# Properties predicted by machine learning

ML-r2SCAN+rVV10 gives Pnma SrSnO3(010) on R-3m Ca2PI(10-11) (remark: this method failed a lab check) a work of separation of 1.2 J/m².